Surrogate-model predictions (not simulated directly)

[ML-r²SCAN] Ti4Mn2Ga10Cu3Ni in F-43m: density of states at the Fermi energy = 0.380 per eV per atom
[ML-r²SCAN] ScZr2Rh in P4mm: energy width ΔE of the hyperbolic window = 0.000 eV